{"compound": "amorphous Ge33Si9Se58", "method": "ML-r2SCAN+D3", "remark": "a learned potential made the glass", "energy of formation [eV/atom]": -0.2}